Machine-learning estimates, not calculations

Bi (01-12) on a NbRuSb (110) substrate | ML-predicted r²SCAN+rVV10 (remark: this method failed a lab check: work of separation) | work of separation 1.59 J/m²
V3Sb (100) on a CdZnTe2 (100) [zincblende (110)] substrate | ML-predicted r²SCAN+rVV10 (remark: this method failed a lab check: work of separation) | work of separation 1.66 J/m²
YZn (100) on an IrO2 (110) substrate | ML-predicted r²SCAN+rVV10 | work of separation 5.66 J/m²
NbIr3 (100) on a CuAlSe2 (101) substrate | ML-predicted r²SCAN+rVV10 (remark: this method failed a lab check: work of separation) | work of separation 2.37 J/m²
Cu3Al (001) on a PdCoO2 (0001) substrate | ML-predicted r²SCAN+rVV10 | work of separation 4.76 J/m²
La (111) on top of Ti-terminated Ti5Si3 (10−11) (Mn5Si3 type) | ML-predicted r²SCAN+rVV10 (remark: this method has passed no lab check, and failed one on pairs that react) | work of separation 2.6 J/m²
RuO2 (100) on a NdPt2 (110) substrate | ML-predicted r²SCAN+rVV10 | work of separation 3.43 J/m²
LaTaO4 (100) on a CaP (10-10) substrate | ML-predicted r²SCAN+rVV10 | work of separation 1.35 J/m²
Ti2InN (0001) on a CaMg2As2 (10-11) substrate | ML-predicted r²SCAN+rVV10 (remark: this method failed a lab check: work of separation) | work of separation 1.97 J/m²
Pt3Si (11-1) on a TaN (11-20) (P-62m) substrate | ML-predicted r²SCAN+rVV10 | work of separation 1.86 J/m²
P42/mnm MoO2(100) on P-4m2 CdZnTe2(100) [zincblende (110)] | ML-predicted r²SCAN+rVV10 (remark: this method failed a lab check: work of separation) | work of separation 0.27 J/m²
Sr(111) on SrO-ended SrTiO3(001) (cubic perovskite structure) | ML-predicted r²SCAN+rVV10 (remark: this method failed a lab check: a work of adhesion's change between two substrates) | work of separation 0.74 J/m²